Note: every value here is a machine-learned estimate of the named method's result; none was calculated or measured. Some random noise has been added.

Next is the CuPd(110)/bixbyite-type In2O3(110) junction incorporating 1.1e15 Mn atoms per square centimetre (remark: not checked against measurements), where ML-predicted r2SCAN puts the relaxed adhesion energy (work per area to split the interface, minimized over which surface keeps the impurity) at 2.75 J/m².
At the ML-predicted r2SCAN+rVV10 level, the interfacial work of separation for the Ni(111)/BaF2(111) (fluorite structure) stack with 7.6 atoms of H per square nanometre between the layers (remark: this method failed a lab check: a work of adhesion's change between two substrates) is 0.3 J/m².
With exchange and correlation described by ML-predicted r2SCAN, the interfacial work of separation for the Pb(001)/B-ended NbB2(0001) (aluminium diboride structure) interface after the addition of C at a dose of 7.0e14 cm^-2 (remark: not checked against measurements) is 0.3 J/m2.
Density functional theory with ML-predicted r2SCAN+rVV10 puts the separation energy per unit area (after relaxation, impurity kept on the side that minimizes the energy) for Bi(0001) on LaB6(111) (calcium hexaboride structure) with O at a coverage of 1.14 ML between them (remark: this method has passed no lab check, and failed one on pairs that react) at about 0.5 J/m².
For an overlayer of NiAl(110) on WSi2(001) (molybdenum disilicide structure) with Cr at 3.6 atoms per nm² at the buried interface (remark: this method has passed no lab check, and failed one on pairs that react), the relaxed interfacial work of separation expected from ML-predicted r2SCAN+rVV10 is 3.3 J/m².
Using ML-predicted r2SCAN+rVV10, we find that the interfacial work of separation (both surfaces relaxed, impurity retained by the one that binds it more strongly) for the Ir(111)/TiN(110) (rock salt structure) boundary decorated with S impurities at 1.0e15 cm⁻² (remark: this method has passed no lab check, and failed one on pairs that react) is about 2.4 J/m2.
If you need the relaxed separation work for Ru(0001) deposited over 10.5 atoms of S per square nanometre on PbO(001) (litharge structure) (remark: this method failed a lab check: a work of adhesion's change between two substrates), ML-predicted r2SCAN+rVV10 gives 0.4 J/m².
With ML-predicted r2SCAN+rVV10, the impurity-modified work of separation for the Pb(111)/rock salt-type MgO(110) boundary decorated with Cr at a dose of 5.4e14 cm^-2 (remark: this method failed a lab check: a work of adhesion's change between two substrates) is about 1.4 J/m2.
If you need the interfacial work of separation (both surfaces relaxed, impurity retained by the one that binds it more strongly) for Ag(001) on rock salt-type ZrN(001) with 8.6 atoms/nm² of C where the two meet (remark: not checked against measurements), ML-predicted r2SCAN gives about 1.41 J/m².
When Bi(0001) on MgB-ended MgB2(10-14) (aluminium diboride structure) with 3.9 atoms of O per square nanometre between them (remark: this method has passed no lab check, and failed one on pairs that react) is treated with ML-predicted r2SCAN+rVV10, the relaxed work of adhesion is 0.8 J/m2.
Density functional theory with ML-predicted r2SCAN puts the work of separation after relaxation for Ir(111)/rock salt-type VN(001) with C at 1/4 monolayer coverage between film and substrate (remark: not checked against measurements) at 1.5 J/m2.
Entry for RuAl(110) on WC-ended W2C(110) (ζ-Fe2N structure) with 8.8e14 atoms/cm² of C where the two meet (remark: this method has passed no lab check, and failed one on pairs that react): ML-predicted r2SCAN+rVV10 relaxed adhesion energy (work per area to split the interface, minimized over which surface keeps the impurity) = 3.53 J/m2.
The ML-predicted r2SCAN functional places the work of separation (relaxed, with the impurity staying on whichever surface gives the lower energy) for the TiN(001)/Ta2C(01-11) (anti-CdI2 structure) boundary decorated with a sheet density of 5.7e14 C atoms per cm² (remark: not checked against measurements) at about 1.2 J/m².
Entry for Re(0001)/baddeleyite-type ZrO2(-111) with an amount of Cr equivalent to 0.74 ML between film and substrate (remark: not checked against measurements): ML-predicted r2SCAN relaxed separation work = about 2.1 J/m2.
